Estimates for ideal, clean interfaces

estimated r²SCAN+rVV10 gives AgScO₂(011̄2) [R3̄m] on a Ca₂SnO₄(101) [Pbam] substrate a work of separation of 1.06 J/m².

estimated r²SCAN+rVV10 gives Cu₂MgSiS₄(010) [Pmn2₁] on a LaOS(110) [Cmce] substrate a work of separation of 0.78 J/m².